Surrogate-model predictions

ML-predicted DFT-HSE06 predicts that Be on the Ga site adjacent to Mo on the Ga site in β-gallium oxide (C2/m) has a pairing energy (Be<sub>Ga</sub><sup>-1</sup> + Mo<sub>Ga</sub><sup>+1</sup> ⇌ (Be<sub>Ga</sub>–Mo<sub>Ga</sub>)<sup>0</sup>, positive = bound) of 0.55 eV.
estimated DFT-r2SCAN predicts that vanadium migration by the interstitial mechanism in Y2O3 (Ia-3) (bixbyite, charge +5) has a migration barrier of 1.78 eV.
ML-estimated DFT-HSE06 gives a substitutional Si dopant adjacent to a substitutional Sn dopant in germanium-I a pairing energy (neutral defects, positive = bound) of 0.01 eV.
estimated DFT-HSE06 predicts that Si on the Al site adjacent to an interstitial K atom in alpha-alumina (R-3c) (remark: shallow levels aren't counted) has a (0/−2) charge transition level above the VBM of 7.27 eV.
surrogate DFT-HSE06 gives Ca on Ge's site next to Mo on Ge's site in rutile GeO2 (P42/mnm) a pairing energy (neutral defects, positive = bound) of 5.13 eV.
ML-estimated DFT-HSE06 gives As on Ga's site next to Mo on Ga's site in zinc-blende GaAs (F-43m) a pairing energy (As<sub>Ga</sub><sup>0</sup> + Mo<sub>Ga</sub><sup>-1</sup> ⇌ (As<sub>Ga</sub>–Mo<sub>Ga</sub>)<sup>-1</sup>, positive = bound) of 0.34 eV.
estimated DFT-HSE06 predicts that C on the Si site adjacent to an interstitial Mn atom in 4H-silicon carbide has a pairing energy (neutral defects, positive = bound) of 1.59 eV.
ML-predicted DFT-HSE06 predicts that Mg on the Ga site adjacent to an interstitial C atom in hexagonal gallium nitride has a pairing energy (Mg<sub>Ga</sub><sup>-1</sup> + C<sub>i</sub><sup>0</sup> ⇌ (Mg<sub>Ga</sub>–C<sub>i</sub>)<sup>-1</sup>, positive = bound) of 0.51 eV.
estimated DFT-HSE06 gives Be on the Si site adjacent to C on the N site in orthorhombic disilicon dinitride oxide (Cmc2<sub>1</sub>) (remark: shallow levels aren't counted) a (0/−1) charge transition level above the VBM of 1.38 eV.
ML-predicted DFT-HSE06 predicts that C on the B site adjacent to Mg on the B site in c-boron nitride (remark: shallow levels aren't counted) has a (0/−2) charge transition level above the VBM of 5.55 eV.
surrogate DFT-HSE06 gives Ag diffusing interstitially in wurtzite zinc oxide (doubly positive) a migration barrier of 0.57 eV.
ML-DFT-HSE06 gives Mn on In's site next to interstitial Cl in bixbyite In2O3 (Ia-3) (remark: shallow levels aren't counted) a (+2/+1) charge transition level above the VBM of 0.9 eV.
surrogate DFT-r2SCAN gives Se diffusing interstitially in monoclinic zirconia (doubly positive) a migration barrier of 2.5 eV.
estimated DFT-HSE06 gives Hf on the Al site adjacent to an interstitial Li atom in wurtzite aluminum nitride (remark: shallow levels aren't counted) a (+2/+1) charge transition level above the VBM of 4.08 eV.
ML-estimated DFT-HSE06 predicts that Be on the Hf site adjacent to P on the Hf site in m-hafnium oxide (remark: shallow levels aren't counted) has a (−3/−5) charge transition level above the VBM of 5.48 eV.
ML-DFT-HSE06 predicts that an As interstitial adjacent to an interstitial N atom in zinc blende aluminum arsenide has a pairing energy (As<sub>i</sub><sup>+1</sup> + N<sub>i</sub><sup>0</sup> ⇌ (As<sub>i</sub>–N<sub>i</sub>)<sup>+1</sup>, positive = bound) of 1.37 eV.
surrogate DFT-HSE06 predicts that N on O's site next to Se on O's site in HfZrO4 (Pc) (an ordered alloy) has a pairing energy (neutral defects, positive = bound) of 0.41 eV.
surrogate DFT-HSE06 gives Ga on the Zn site adjacent to Sc on the Zn site in monoclinic IGZO (P2/m) (long-range-ordered alloy) a pairing energy (Ga<sub>Zn</sub><sup>+1</sup> + Sc<sub>Zn</sub><sup>+1</sup> ⇌ (Ga<sub>Zn</sub>–Sc<sub>Zn</sub>)<sup>+2</sup>, positive = bound) of -0.31 eV.